# Output of a DFT surrogate (not calculations)

At the ML-HSE06 + spin-orbit coupling level, the interface of Al<sub>0.0625</sub>Ga<sub>0.9375</sub>Sb with In<sub>0.625</sub>Al<sub>0.375</sub>As<sub>0.875</sub>P<sub>0.125</sub> on a (001) In<sub>0.625</sub>Al<sub>0.375</sub>As substrate (remark: this method failed a lab check) shows a valence band discontinuity ΔE<sub>v</sub> (positive if higher in Al<sub>0.0625</sub>Ga<sub>0.9375</sub>Sb) of 1.01 eV.
At the ML-HSE06 + spin-orbit coupling level, the interface of InP with AlAs<sub>0.5625</sub>Sb<sub>0.4375</sub> on a (001) In<sub>0.875</sub>Al<sub>0.125</sub>As substrate (remark: this method failed a lab check) shows a valence band discontinuity ΔE<sub>v</sub> (positive if higher in InP) of -0.31 eV.
According to ML-HSE06 + spin-orbit coupling, Al0.0625Ga0.9375P/In0.8125Al0.1875As0.25P0.75 on GaAs0.1875P0.8125(001) (remark: this method failed a lab check) has a valence band discontinuity ΔE<sub>v</sub> (positive if higher in Al<sub>0.0625</sub>Ga<sub>0.9375</sub>P) of -0.39 eV.
According to ML-HSE06 + spin-orbit coupling, the interface of In<sub>0.1875</sub>Al<sub>0.125</sub>Ga<sub>0.6875</sub>As<sub>0.625</sub>P<sub>0.375</sub> with Al<sub>0.9375</sub>Ga<sub>0.0625</sub>As on a (001) GaAs substrate (remark: this method failed a lab check) has a valence band discontinuity ΔE<sub>v</sub> (positive if higher in In<sub>0.1875</sub>Al<sub>0.125</sub>Ga<sub>0.6875</sub>As<sub>0.625</sub>P<sub>0.375</sub>) of 0.33 eV.
At the ML-HSE06 + spin-orbit coupling level, the interface of Al<sub>0.5</sub>Ga<sub>0.5</sub>Sb with GaP<sub>0.5625</sub>Sb<sub>0.4375</sub> on a (110) Ge substrate (remark: this method failed a lab check) shows a valence band discontinuity ΔE<sub>v</sub> (positive if higher in Al<sub>0.5</sub>Ga<sub>0.5</sub>Sb) of 0.62 eV.
According to ML-HSE06 + spin-orbit coupling, the interface of In<sub>0.75</sub>Al<sub>0.125</sub>Ga<sub>0.125</sub>As with In<sub>0.25</sub>Al<sub>0.625</sub>Ga<sub>0.125</sub>As on a (001) InP substrate (remark: this method failed a lab check) has a valence band discontinuity ΔE<sub>v</sub> (positive if higher in In<sub>0.75</sub>Al<sub>0.125</sub>Ga<sub>0.125</sub>As) of 0.24 eV.
At the ML-HSE06 + spin-orbit coupling level, the interface of GaAs<sub>0.625</sub>Sb<sub>0.375</sub> with In<sub>0.3125</sub>Ga<sub>0.6875</sub>As on a (001) GaSb substrate (remark: this method failed a lab check) shows a valence band discontinuity ΔE<sub>v</sub> (positive if higher in GaAs<sub>0.625</sub>Sb<sub>0.375</sub>) of 0.21 eV.
According to ML-HSE06 + spin-orbit coupling, InAs0.625P0.375/In0.3125Ga0.6875As on AlAs(001) (remark: this method failed a lab check) has a valence band discontinuity ΔE<sub>v</sub> (positive if higher in InAs<sub>0.625</sub>P<sub>0.375</sub>) of 0.01 eV.
At the ML-HSE06 + spin-orbit coupling level, Si0.5Ge0.5/Si0.625Ge0.25Sn0.125 on Si(110) (remark: this method failed a lab check) shows a valence band discontinuity ΔE<sub>v</sub> (positive if higher in Si<sub>0.5</sub>Ge<sub>0.5</sub>) of -0.19 eV.
According to ML-HSE06 + spin-orbit coupling, the interface of Al<sub>0.125</sub>Ga<sub>0.875</sub>Sb with In<sub>0.8125</sub>Al<sub>0.1875</sub>P on a (001) AlP substrate (remark: this method failed a lab check) has a valence band discontinuity ΔE<sub>v</sub> (positive if higher in Al<sub>0.125</sub>Ga<sub>0.875</sub>Sb) of 1.57 eV.
According to ML-HSE06 + spin-orbit coupling, the interface of In<sub>0.5625</sub>Ga<sub>0.4375</sub>As with Al<sub>0.4375</sub>Ga<sub>0.5625</sub>Sb on a (001) In<sub>0.375</sub>Ga<sub>0.625</sub>As substrate (remark: this method failed a lab check) has a valence band discontinuity ΔE<sub>v</sub> (positive if higher in In<sub>0.5625</sub>Ga<sub>0.4375</sub>As) of -0.70 eV.
According to ML-HSE06 + spin-orbit coupling, the interface of In<sub>0.5</sub>Ga<sub>0.5</sub>As<sub>0.4375</sub>P<sub>0.5625</sub> with In<sub>0.1875</sub>Al<sub>0.8125</sub>As<sub>0.9375</sub>Sb<sub>0.0625</sub> on a (001) AlAs<sub>0.4375</sub>P<sub>0.5625</sub> substrate (remark: this method failed a lab check) has a valence band discontinuity ΔE<sub>v</sub> (positive if higher in In<sub>0.5</sub>Ga<sub>0.5</sub>As<sub>0.4375</sub>P<sub>0.5625</sub>) of 0.05 eV.